# Machine-learning estimates for possibly hypothetical materials (not simulated directly)

When orthorhombic Ga₂YN₃ [Cmc2₁] is calculated with ML-r2SCAN, the ε_inf is 5.93.
When monoclinic ordered Mg₀.₅Cd₁.₅AgF₉ [Pc] is calculated with ML-HSE06, the ε_inf is 2.96.
When Li3AsO4 [Pmn21] is calculated with ML-HSE06, the ε_inf is 2.60.
When Mg2Mn9GeF24 [C2/m] is calculated with ML-r2SCAN, the high-frequency dielectric constant ε∞ (r2SCAN) is 2.35.
We ran ML-r2SCAN on tetragonal Mg₅GeS₇ [I-4] and found that its high-frequency dielectric constant ε∞ (r2SCAN) is 4.16.
When orthorhombic MnC₂O₄As₂F₁₂ [Fdd2] is calculated with ML-HSE06, the ε_inf is 1.95.
We ran ML-r2SCAN and HSE06 on monoclinic GdRbTe₂O₈ [C2/c] and found that its ε_inf is 3.36.
We ran ML-r2SCAN on rhombohedral Tl₂Cs₃Cl₉ [R-3c] and found that its high-frequency dielectric constant ε∞ (r2SCAN) is 3.13.
We ran ML-r2SCAN on BaSr2SiTeO4 [P-1] and found that its high-frequency dielectric constant ε∞ (r2SCAN) is 4.04.
When Ba2Cu2MgF12 [P-1] is calculated with ML-HSE06, the ε_inf is 2.83.
We ran ML-HSE06 on monoclinic WLaO₄F [C2/m] and found that its ε_inf is 2.72.
When Ba2CaMgSi2 [Pm] is calculated with ML-r2SCAN, the high-frequency dielectric constant ε∞ (r2SCAN) is 15.6.
When cubic BeO [Pm-3m] is calculated with ML-r2SCAN, the ε_inf is 3.17.
When hexagonal W₂Nd₂O₉ [P6₃] is calculated with ML-B3LYP, the ε_inf is 4.16.
We ran ML-HSE06 on monoclinic MnBiSiO₅ [C2/c] and found that its ε_inf is 4.51.
When hexagonal CrCaO₄ [P6₂22] is calculated with ML-r2SCAN, the high-frequency dielectric constant ε∞ (r2SCAN) is 3.35.